Formula; Theory; Remark; Work of separation per unit area [J/m^2]
Cu3Au(111)/copper(111) interface, coincidence cell 4; ML-r2SCAN+rVV10; this method failed a lab check; 3.35